Estimated by a model fitted to DFT

surrogate r2SCAN+rVV10 gives a cubic Nb3Pt(110)/rhombohedral LaSb5O12(10-14) junction (remark: this method failed a lab check: work of separation) a work of separation of 4.31 J/m². surrogate r2SCAN+rVV10 predicts that the Sn-terminated Zr2SnC(0001)/Tl(0001) interface (remark: this method has passed no lab check, and failed one on pairs that react) has a work of separation of 1.37 J/m². surrogate r2SCAN+rVV10 predicts that an orthorhombic OsP2(101)/tetragonal BaTiO3(100) junction has a work of separation of 1.66 J/m². surrogate r2SCAN+rVV10 gives the Mo2N(100)/Fe(110) interface (remark: this method has passed no lab check, and failed one on pairs that react) a work of separation of 4.05 J/m². surrogate r2SCAN+rVV10 gives a rutile IrO2(101)/orthorhombic MgB4(001) junction (remark: this method failed a lab check: work of separation) a work of separation of 4.21 J/m². surrogate r2SCAN+rVV10 predicts that a cubic LaH2(110)/AlB2-type ThNi2(0001) junction has a work of separation of 2.38 J/m². surrogate r2SCAN+rVV10 gives a rhombohedral Ni3S2(01-12)/1T-PdTe2(0001) junction a work of separation of 1.49 J/m². surrogate r2SCAN+rVV10 gives a C15 LuIr2(111)/bcc Nb(110) junction a work of separation of 5.33 J/m². surrogate r2SCAN+rVV10 gives an antiperovskite Ti3InN(111)/MAX-phase V2GaC(0001) junction a work of separation of 5.13 J/m². surrogate r2SCAN+rVV10 predicts that a tetragonal CuBSe2(110)/rhombohedral Bi2Te2S(0001) junction has a work of separation of 0.27 J/m². surrogate r2SCAN+rVV10 gives a tetragonal TiAl(001)/orthorhombic PdSi(011) junction a work of separation of 3.68 J/m². surrogate r2SCAN+rVV10 predicts that a rock-salt InTe(111)/cubic HfB12(100) junction has a work of separation of 1.53 J/m². surrogate r2SCAN+rVV10 gives C2/m MgV2O6(001) on P-3m1 BaMg2Sb2(0001) a work of separation of 0.53 J/m². surrogate r2SCAN+rVV10 gives a hexagonal WC(10-11)/hexagonal Cr2AlC(0001) junction a work of separation of 5.22 J/m². surrogate r2SCAN+rVV10 predicts that a tetragonal TaMoN(001)/orthorhombic AgCu2PS4(010) junction (remark: this method failed a lab check: work of separation) has a work of separation of 1.08 J/m². surrogate r2SCAN+rVV10 predicts that a cubic PbTe(100)/orthorhombic InBr(010) junction has a work of separation of 0.36 J/m². surrogate r2SCAN+rVV10 gives Au(001) on RuO2(101) (rutile structure) (remark: this method has passed no lab check, and failed one on pairs that react) a work of separation of 1.24 J/m². surrogate r2SCAN+rVV10 gives Fd-3m HfW2(100) on P6/mmm YB2(11-20) a work of separation of 3.94 J/m². surrogate r2SCAN+rVV10 predicts that a fcc Pt(111)/orthorhombic PdGe(101) junction has a work of separation of 3.61 J/m². surrogate r2SCAN+rVV10 gives a tetragonal Ir3Si(001)/hexagonal Ru(10-11) junction a work of separation of 5.81 J/m². surrogate r2SCAN+rVV10 gives a hexagonal LiO(10-12)/cubic Mg2Ge(110) junction a work of separation of 3.08 J/m². surrogate r2SCAN+rVV10 gives a hexagonal LaCu2(10-11)/tetragonal TiAl(101) junction a work of separation of 2.52 J/m². surrogate r2SCAN+rVV10 predicts that Pm-3m VTc(100) on P4/mmm FePt(101) has a work of separation of 4.72 J/m². surrogate r2SCAN+rVV10 predicts that a bcc Mo(110)/trigonal La2O2S(0001) junction (remark: this method failed a lab check: work of separation) has a work of separation of 1.5 J/m². surrogate r2SCAN+rVV10 predicts that a pyrochlore Bi2Ir2O7(111)/cubic GeTe(111) junction (remark: this method failed a lab check: work of separation) has a work of separation of 1.34 J/m². surrogate r2SCAN+rVV10 predicts that a tetragonal FeNi(100)/orthorhombic Sr2SnS4(100) junction (remark: this method failed a lab check: work of separation) has a work of separation of 1.05 J/m². surrogate r2SCAN+rVV10 gives a hexagonal WC(10-11)/rock-salt ErAs(100) junction a work of separation of 2.31 J/m². surrogate r2SCAN+rVV10 predicts that a cubic ScPt3(110)/orthorhombic Bi2S3(100) junction (remark: this method failed a lab check: work of separation) has a work of separation of 1.62 J/m². surrogate r2SCAN+rVV10 gives an orthorhombic InS(010)/hexagonal MgTe(10-10) junction a work of separation of 0.64 J/m². surrogate r2SCAN+rVV10 gives a TiSi2(111) (Fddd)/hexagonal VB2(10-11) junction a work of separation of 2.47 J/m². surrogate r2SCAN+rVV10 gives Im-3m Li(100) on P63/mmc TaS2(0001) a work of separation of 2.41 J/m². surrogate r2SCAN+rVV10 predicts that a WC-type MoP(10-11)/orthorhombic ThSe2(101) junction (remark: this method failed a lab check: work of separation) has a work of separation of 1.61 J/m².